Approximate values from a learned model (not calculations).

Q: What does ML-DFT (r2SCAN) give for Mg₃Ge₂ (I4̄2d)?
A: The shear elastic modulus is 27.5 GPa.

Q: What does ML-DFT (r2SCAN) give for CeFeSi₄ (Pbam)?
A: The shear elastic modulus is 102 GPa.

Task: estimate the ML-DFT (r2SCAN) result for CdV₈La₃O₁₂ (P4/mmm).
Answer: shear elastic modulus 93 GPa

Q: What does ML-r2SCAN+rVV10 give for RbAgI₂ (P6₃/mmc)?
A: The shear elastic modulus is 6.0 GPa.

Q: What does ML-r2SCAN+rVV10 give for Ba₄Sr₅Au₂ (P2/m)?
A: The shear elastic modulus is 6.6 GPa.

Q: What does ML-DFT (r2SCAN) give for Ca5MgCu4 (R3m)?
A: The shear elastic modulus is 13.9 GPa.

Q: What does ML-DFT (r2SCAN) give for CaFeCuAs₂ (P3m1)?
A: The shear elastic modulus is 32.0 GPa.

Task: estimate the ML-DFT (r2SCAN) result for SrMg₂Au₂Cu (P3̄m1).
Answer: shear elastic modulus 25.9 GPa

Q: What does ML-DFT (r2SCAN) give for Ta₃V₈Pt (R3m)?
A: The shear elastic modulus is 77 GPa.

Q: What does ML-DFT (r2SCAN) give for BaCa₂YIn₄ (Imm2)?
A: The shear elastic modulus is 20.7 GPa.

Task: estimate the ML-DFT (r2SCAN) result for Ti₂V₅B₁₄ (P6/mmm).
Answer: shear elastic modulus 248 GPa

Q: What does ML-DFT (r2SCAN) give for Sc2MoO6 (P321)?
A: The shear elastic modulus is 66 GPa.